Estimated by a model fitted to DFT

Fm-3m HoAs(100) on Pnma IrSi(011) by ML-r2SCAN+rVV10 => work of separation per unit area 1.81 J m-2
rhombohedral PdCoO₂(0001) on a cubic NdSb(100) substrate by ML-r2SCAN+rVV10 => work of separation per unit area 3.31 J m-2
cubic HgPo(100) on a hexagonal Tc(101̄1) substrate by ML-r2SCAN+rVV10 => work of separation per unit area 2.92 J m-2
cubic ErMg(100) on a tetragonal Hf₃Te₂(001) substrate by ML-r2SCAN+rVV10 => work of separation per unit area 1.68 J m-2
cubic FeCo(110) on a rhombohedral NaInS₂(101̄4) substrate by ML-r2SCAN+rVV10 (remark: this method failed a lab check: work of separation) => work of separation per unit area 1.78 J m-2
orthorhombic CaZrO₃(100) on an orthorhombic CoAsS(010) substrate by ML-r2SCAN+rVV10 => work of separation per unit area 1.12 J m-2
tetragonal Ba₂Nb₅O₉(001) on a hexagonal MoP(0001) substrate by ML-r2SCAN+rVV10 => work of separation per unit area 2.36 J m-2
hexagonal BaAg₅(0001) on a rhombohedral TeO₃(0001) substrate by ML-r2SCAN+rVV10 (remark: this method failed a lab check: work of separation) => work of separation per unit area 3.46 J m-2
orthorhombic Zr₃AlN(010) on an orthorhombic SrRuO₃(100) substrate by ML-r2SCAN+rVV10 => work of separation per unit area 3.91 J m-2
hexagonal Mg(101̄0) on a hexagonal ZnO(101̄0) substrate by ML-r2SCAN+rVV10 (remark: this method failed a lab check: work of separation) => work of separation per unit area 2.04 J m-2
tetragonal Mo₅Ge₃(100) on a cubic ThN(100) substrate by ML-r2SCAN+rVV10 => work of separation per unit area 2.64 J m-2
cubic NbO(100) on a cubic VTc(110) substrate by ML-r2SCAN+rVV10 => work of separation per unit area 4.71 J m-2
P63/mmc GaSe(0001) on F-43m CdTe(110) by ML-r2SCAN+rVV10 => work of separation per unit area 0.19 J m-2
tetragonal MgSiAs₂(101) on a cubic CdS(110) substrate by ML-r2SCAN+rVV10 => work of separation per unit area 0.93 J m-2
cubic Ir(111) on an orthorhombic Ag₂BaSnSe₄(001) substrate by ML-r2SCAN+rVV10 (remark: this method failed a lab check: work of separation) => work of separation per unit area 1.84 J m-2
Fm-3m Pd(111) on P-3m1 Ni2In3(01-11) by ML-r2SCAN+rVV10 => work of separation per unit area 3.06 J m-2